These calculated values have been blurred a little, so none is exact

According to approximate HSE06, the Al_Hf–Ti_Hf center in ferroelectric orthorhombic HfO2 has a binding energy (positive if they attract) (Al_Hf(-1) + Ti_Hf(-1) → Al_Hf–Ti_Hf(-2)) of -0.04 eV.